Task: estimate the ML-r2SCAN meta-GGA result for triclinic Al3K3OSe5(010) surface in #2.
Answer: ionisation energy 4.6 eV

Q: What does ML-r2SCAN meta-GGA give for the (311) facet of monoclinic cesium sodium antimonide (CsNaSb) in #12?
A: The ionisation energy is 2.4 eV.

Q: What does ML-r2SCAN meta-GGA give for the (11-1) surface of ScPO4 in P21/c?
A: The ionisation energy is 7.9 eV.

Q: What does ML-r2SCAN meta-GGA give for the (121) facet of orthorhombic manganese lanthanum gallium sulfide (MnLaGaS4) in #62?
A: The ionisation energy is 5.4 eV.

Q: What does ML-r2SCAN meta-GGA give for the (131) facet of orthorhombic sodium strontium chloride (Na4SrCl6) in #63?
A: The ionisation energy is 6.8 eV.

Q: What does ML-r2SCAN+D4 give for tetragonal AgLi2AsS4(112) surface in #121?
A: The ionisation energy is 5.8 eV.

Task: estimate the ML-r2SCAN meta-GGA result for the (100) facet of tetragonal rubidium technetium oxide (RbTcO4) in #88.
Answer: ionisation energy 7.8 eV

Q: What does ML-r2SCAN+rVV10 give for the (011) facet of orthorhombic strontium tin sulfide (SrSnS3) in #62?
A: The ionisation energy is 5.9 eV.